Machine-learning estimates, not calculations

ML-estimated r²SCAN+rVV10 gives Ama2 Sr2SnS4(010) on F-43m CdS(110) an interface separation energy of 0.74 J m-2.

ML-estimated r²SCAN+rVV10 gives Pt (111) on top of RuB2 (210) (remark: this method has passed no lab check, and failed one on pairs that react) a work of interfacial separation per unit area of 4.07 J m-2.

ML-estimated r²SCAN+rVV10 gives Li (110) on top of baddeleyite-structured HfO2 (001) (remark: this method failed a lab check: a work of adhesion's change between two substrates) a work of interfacial separation per unit area of 1.51 J m-2.

ML-estimated r²SCAN+rVV10 predicts that CuAu (101) on top of ZnO (11−20) (remark: this method failed a lab check: a work of adhesion's change between two substrates) has a work of interfacial separation per unit area of 1.17 J m-2.

ML-estimated r²SCAN+rVV10 predicts that Pb (001) on top of ZnAl2O4 (001) (remark: this method failed a lab check: a work of adhesion's change between two substrates) has a work of interfacial separation per unit area of 0.41 J m-2.

ML-estimated r²SCAN+rVV10 predicts that Cmcm CrB(111) on F-43m CdSe(110) (remark: this method failed a lab check: work of separation) has an interface separation energy of 1.07 J m-2.

ML-estimated r²SCAN+rVV10 gives AlB2 (0001)/TaB2 (10-11) an interface separation energy of 2.7 J m-2.

ML-estimated r²SCAN+rVV10 predicts that MgPd (110)/MnIr (112) has an interface separation energy of 3.22 J m-2.

ML-estimated r²SCAN+rVV10 predicts that P6/mmm ScB2(10-11) on F-43m GaN(110) (remark: this method failed a lab check: work of separation) has an interface separation energy of 2.82 J m-2.

ML-estimated r²SCAN+rVV10 gives Li (100)/RuAl (110) an interface separation energy of 2.28 J m-2.

ML-estimated r²SCAN+rVV10 gives RbSmSe2 (10-11)/LaP (100) an interface separation energy of 0.45 J m-2.

ML-estimated r²SCAN+rVV10 gives Pb3O4 (110)/CaF2 (111) an interface separation energy of 0.3 J m-2.

ML-estimated r²SCAN+rVV10 gives CsICl2 (01-12)/ZnSe (110) an interface separation energy of 0.33 J m-2.

ML-estimated r²SCAN+rVV10 predicts that Au (001) on top of Si-terminated Mo5Si3 (110) (remark: this method has passed no lab check, and failed one on pairs that react) has a work of interfacial separation per unit area of 2.38 J m-2.

ML-estimated r²SCAN+rVV10 predicts that Be (0001) on top of NbSi2 (0001) (remark: this method has passed no lab check, and failed one on pairs that react) has a work of interfacial separation per unit area of 3.01 J m-2.

ML-estimated r²SCAN+rVV10 gives ZrGe (010)/SrPd5 (10-10) an interface separation energy of 3.85 J m-2.

ML-estimated r²SCAN+rVV10 gives Mo (100)/WS2 (0001) (remark: this method failed a lab check: work of separation) an interface separation energy of 1.57 J m-2.

ML-estimated r²SCAN+rVV10 predicts that Hf3Ge2 (100)/YAg (111) has an interface separation energy of 2.68 J m-2.

ML-estimated r²SCAN+rVV10 predicts that Rb2PtC2 (10-10)/orthorhombic BiVO4 (010) has an interface separation energy of 0.6 J m-2.

ML-estimated r²SCAN+rVV10 gives Os (0001)/CdAs2 (110) (remark: this method failed a lab check: work of separation) an interface separation energy of 2.08 J m-2.

ML-estimated r²SCAN+rVV10 gives LuMg (110)/Ta3N5 (001) (remark: this method failed a lab check: work of separation) an interface separation energy of 3.09 J m-2.

ML-estimated r²SCAN+rVV10 predicts that Zr2Ni (211)/RbLuSe2 (0001) (remark: this method failed a lab check: work of separation) has an interface separation energy of 0.33 J m-2.

ML-estimated r²SCAN+rVV10 predicts that Ta2Ni (110)/CaO (100) (remark: this method failed a lab check: work of separation) has an interface separation energy of 1.51 J m-2.

ML-estimated r²SCAN+rVV10 predicts that ScB2 (10-11)/Ti2O (0001) has an interface separation energy of 3.78 J m-2.

ML-estimated r²SCAN+rVV10 predicts that ThS2 (100)/PbSe (100) has an interface separation energy of 0.32 J m-2.

ML-estimated r²SCAN+rVV10 predicts that YbIn (111)/Mo (111) has an interface separation energy of 2.96 J m-2.

ML-estimated r²SCAN+rVV10 gives Au(111) on MgO(110) (rock salt structure) (remark: this method failed a lab check: a work of adhesion's change between two substrates) a work of interfacial separation per unit area of 1.3 J m-2.

ML-estimated r²SCAN+rVV10 gives Ta3AlC2 (0001)/Pd (111) an interface separation energy of 5.5 J m-2.

ML-estimated r²SCAN+rVV10 predicts that NbB2 (10-11)/Ni3Ge (111) has an interface separation energy of 3.57 J m-2.

ML-estimated r²SCAN+rVV10 gives HfRu (110)/Na2HgO2 (001) (remark: this method failed a lab check: work of separation) an interface separation energy of 1.75 J m-2.

ML-estimated r²SCAN+rVV10 predicts that hexagonal NbN (10-10)/LaZn (110) has an interface separation energy of 2.67 J m-2.

ML-estimated r²SCAN+rVV10 gives VTc (110)/BeAl2O4 (010) (remark: this method failed a lab check: work of separation) an interface separation energy of 1.62 J m-2.